Estimates from a network trained on simulations for known or invented materials (not first-principles results):

[ML-HSE06 on a learned potential's paths] InAl26P27 (space group F-43m), migration of the In vacancy, ion charge: 2, path: the easiest: migration energy barrier = 2.2 eV
[ML-HSE06 on a learned potential's paths] TlUO2(HSeO3)(SeO3) (space group P21/c), migration of the U vacancy, ion charge: 1, path: the easiest: migration energy barrier = 2.3 eV
[ML-r2SCAN on a learned potential's paths] Sr2Ti7O16 (space group R-3), Sr migration by the vacancy mechanism, charge: 2, path: the easiest: migration energy barrier = 1.3 eV
[ML-HSE06 on a learned potential's paths] Ti2Ru3Sb2 (space group R3m), interstitial Sb (Sb(i)) diffusion, ion charge: 2, path: the easiest: migration energy barrier = 1.0 eV
[ML-HSE06 on a learned potential's paths] CdF2 (space group P42/mnm), F migration by the vacancy mechanism, charge: -1, path: the easiest: migration energy barrier = 0.4 eV
[ML-r2SCAN on a learned potential's paths] RhPt5Zn4 (space group P4/mmm), Pt migration by the vacancy mechanism, path: the easiest: migration energy barrier = 1.8 eV
[ML-r2SCAN on a learned potential's paths] MgZrO3 (space group R-3), Mg migration by the vacancy mechanism, charge: 2, path: the easiest: migration energy barrier = 1.6 eV
[ML-r2SCAN on a learned potential's paths] AlV3O9 (space group P21/m), Al migration by the interstitial mechanism, charge: 3, path: the easiest: migration energy barrier = 1.5 eV